ML estimates for real and hypothetical materials

Formula, Theory, Remark, Band offset VBM(first layer) − VBM(second layer) [eV]
In0.1875Ga0.8125As/MgSe0.75Te0.25 on In0.75Al0.25As(001), ML-HSE06+SOC, this method failed a lab check, 1.31
In₀.₂₅Ga₀.₇₅As₀.₄₃₇₅P₀.₅₆₂₅/ZnSe₁₋ₓTeₓ (x = 0.25) heterostructure (substrate: AlP₀.₈₇₅Sb₀.₁₂₅(001)), ML-HSE06+SOC, this method failed a lab check, 0.20
In0.3125Ga0.6875As/In0.875Ga0.125As0.1875P0.8125 on InP(001), ML-HSE06+SOC, this method failed a lab check, 0.39
Hg₀.₀₆₂₅Zn₀.₆₈₇₅Cd₀.₂₅Se/Zn₀.₆₈₇₅Mg₀.₃₁₂₅Se₀.₅₆₂₅Te₀.₄₃₇₅ heterostructure (substrate: Al₀.₉₃₇₅Ga₀.₀₆₂₅As(110)), ML-HSE06+SOC, this method failed a lab check, -0.38
Si₁₋ₓGeₓ (x = 0.28125)/Si₀.₅Ge₀.₄₀₆₂₅Sn₀.₀₉₃₇₅ heterostructure (substrate: Si₀.₇₅Ge₀.₂₅(001)), ML-HSE06+SOC, this method failed a lab check, -0.46
InP/In0.375Al0.125Ga0.5P on GaAs(001), ML-HSE06+SOC, this method failed a lab check, 0.22
In₀.₁₂₅Al₀.₈₁₂₅Ga₀.₀₆₂₅As/AlₓGa₁₋ₓAs (x = 0.5625) heterostructure (substrate: In₀.₁₂₅Ga₀.₈₇₅P(110)), ML-HSE06+SOC, this method failed a lab check, -0.07
InₓAl₁₋ₓAs (x = 0.9375)/Al₀.₆₈₇₅Ga₀.₃₁₂₅As₀.₆₂₅Sb₀.₃₇₅ heterostructure (substrate: GaSb(001)), ML-HSE06+SOC, this method failed a lab check, -0.18
AlAs0.5625P0.4375/In0.1875Al0.6875Ga0.125P on Al0.875Ga0.125As(001), ML-HSE06+SOC, this method failed a lab check, 0.07
Al₀.₄₃₇₅Ga₀.₅₆₂₅As₀.₆₈₇₅P₀.₃₁₂₅/ZnS heterostructure (substrate: GaAs(001)), ML-HSE06+SOC, this method failed a lab check, 1.09
Si₁₋ₓGeₓ (x = 0.15625)/Si₁₋ₓGeₓ (x = 0.21875) heterostructure (substrate: Si₀.₇₅Ge₀.₂₅(110)), ML-HSE06+SOC, this method failed a lab check, -0.04
In₀.₃₇₅Ga₀.₆₂₅As₀.₀₆₂₅Sb₀.₉₃₇₅/Al₀.₃₇₅Ga₀.₆₂₅As₀.₆₈₇₅Sb₀.₃₁₂₅ heterostructure (substrate: InAs(110)), ML-HSE06+SOC, this method failed a lab check, 0.48
CdₓMg₁₋ₓS (x = 0.75)/Zn₀.₈₁₂₅Mg₀.₁₈₇₅S₀.₄₃₇₅Se₀.₅₆₂₅ heterostructure (substrate: GaAs(110)), ML-HSE06+SOC, this method failed a lab check, -0.34
In₀.₁₂₅Ga₀.₈₇₅As₀.₆₈₇₅Sb₀.₃₁₂₅/AlP heterostructure (substrate: InAs(001)), ML-HSE06+SOC, this method failed a lab check, 0.83
Al₀.₁₈₇₅Ga₀.₈₁₂₅As₀.₃₇₅Sb₀.₆₂₅/Si₁₋ₓGeₓ (x = 0.15625) heterostructure (substrate: Si(001)), ML-HSE06+SOC, this method failed a lab check, 0.98
Zn₀.₄₃₇₅Cd₀.₁₂₅Mg₀.₄₃₇₅S₀.₁₂₅Se₀.₈₁₂₅Te₀.₀₆₂₅/InP₁₋ₓSbₓ (x = 0.3125) heterostructure (substrate: InP(001)), ML-HSE06+SOC, this method failed a lab check, -1.38
ZnTe/AlₓGa₁₋ₓSb (x = 0.875) heterostructure (substrate: AlAs(001)), ML-HSE06+SOC, this method failed a lab check, -0.49
Si₁₋ₓSnₓ (x = 0.0625)/Si₁₋ₓGeₓ (x = 0.5) heterostructure (substrate: GaAs(001)), ML-HSE06+SOC, this method failed a lab check, -0.17
InₓGa₁₋ₓAs (x = 0.5625)/AlAs₁₋ₓSbₓ (x = 0.875) heterostructure (substrate: In₀.₁₂₅Al₀.₈₁₂₅Ga₀.₀₆₂₅As₀.₅Sb₀.₅(001)), ML-HSE06+SOC, this method failed a lab check, -0.23
In₀.₇₅Ga₀.₂₅As₀.₅₆₂₅P₀.₄₃₇₅/In₀.₂₅Al₀.₇₅As₀.₆₂₅Sb₀.₃₇₅ heterostructure (substrate: InP(001)), ML-HSE06+SOC, this method failed a lab check, -0.25
InₓGa₁₋ₓAs (x = 0.8125)/ZnₓCd₁₋ₓSe (x = 0.6875) heterostructure (substrate: InP(110)), ML-HSE06+SOC, this method failed a lab check, 0.98
AlN/Mg₀.₀₆₂₅Cd₀.₁₈₇₅Zn₀.₇₅O heterostructure (substrate: GaN(0001)), ML-HSE06+SOC, this method failed a lab check, -0.62
Cd0.125Zn0.875O/Mg0.125Cd0.0625Zn0.8125O on ZnO(0001), ML-HSE06+SOC, this method failed a lab check, 0.13
In₀.₄₃₇₅Al₀.₅₆₂₅As₀.₄₃₇₅P₀.₅₆₂₅/AlP heterostructure (substrate: InP(001)), ML-HSE06+SOC, this method failed a lab check, 0.17